ML-r²SCAN gives CaNiS [Pnma, No. 62] a max. atomic moment of 0.59 Bohr magnetons. ML-r²SCAN predicts that V3Zn9Al4 [R-3m, No. 166] has a spin polarization of the density of states at the Fermi level of -5 %. ML-r²SCAN predicts that Hf12Sc8Nb2Al3B50 [Cmmm] has a universal anisotropy factor AU of 0.131. ML-r2SCAN+U gives MnSn2O6 [Pbcn, No. 60] a universal anisotropy factor AU of 0.210. ML-r2SCAN+U+rVV10 shifted to the HSE06 gap predicts that CoHf2O6 [P-31m, No. 162] has a lowest photon energy with direct absorption coefficient α_dir ≥ 10 μm⁻¹ of 2.57 eV. ML-r²SCAN predicts that Sn2O [F-43m, No. 216] has an ε2^inter(2 eV) of 7.4. ML-r2SCAN+rVV10 shifted to the HSE06 gap predicts that Tl5Au5S6O4 [P21/c] has a lowest photon energy with direct absorption coefficient α_dir ≥ 1 μm⁻¹ of 2.13 eV. ML-r2SCAN+rVV10 predicts that Ga5Si2Sb2As3 [P-4m2, No. 115] has a vib. free energy (50 K) of 35.1 meV/atom. ML-r²SCAN predicts that Ca2CoIr3Ga4 [P-4m2] has a worst-axis resistivity scaling figure of merit ρ0 × λ of 41.6 ×10⁻¹⁶ Ω m². ML-r2SCAN+rVV10 predicts that Y2PtBi [P4/mmm, No. 123] has a C_abs/V of a small sphere in water (400–700 nm) of 16.0 μm²/μm³. ML-r2SCAN+U gives Li2CrVO4 [Amm2, No. 38] a predicted direct band gap of 1.32 eV. ML-r²SCAN predicts that Pd9PtMg2 [P4/mmm, No. 123] has an atomisation energy per atom including spin-orbit effects of 4.18 eV/atom. ML-r²SCAN predicts that Y2AsTe [P-6m2, No. 187] has an ε2^inter(0.75 eV) of 2.15. ML-r²SCAN predicts that BaCa3Cu4Rh4 [P4/mmm, No. 123] has an elastic modulus c13 of 46 GPa. ML-r2SCAN+rVV10, against HSE06's band edges predicts that Sb_Te in MgGa2Te4 [I-4, No. 82] has a deepest defect level measured from the nearest band edge of 0.86 eV. ML-r²SCAN predicts that Ca2MgCu [P4/mmm, No. 123] has a hyperbolic bandwidth of 0.000 eV.